Machine-learning estimates for materials that may not exist

[ML-r2SCAN+rVV10] Cs6Rb4Te15P5 (P-1): effective hole mass for density of states calculations = 2.80 m0
[ML-r2SCAN meta-GGA] Sr4Ca28Mg7MnRh24 (P-6m2): real part of the dielectric function at 633 nm = -3.6
[ML-r2SCAN meta-GGA] Cs2CoS2 (Ibam): mean-field critical temperature = 448 K
[ML-r2SCAN meta-GGA] V3Ir2Zn2 (R-3m): Poisson's ratio = 0.318
[ML-HSE06 hybrid DFT] NaTlCdTe2 (P-1): estimated smallest valence-to-conduction band separation at the same k-point = 2.03 eV
[ML-r2SCAN meta-GGA] Zr3RhPtIn3Ge (P-6): binding energy per atom relative to free atoms (SOC included) = 4.91 eV/atom
[ML-r2SCAN meta-GGA] Na6NpO6 (R-3): vibrational contribution to the free energy at 100 K = 50.4 meV per atom
[ML-r2SCAN+rVV10 shifted to the HSE06 gap] F26H38Ga6O2 (P-1): long-wavelength refractive index = 1.457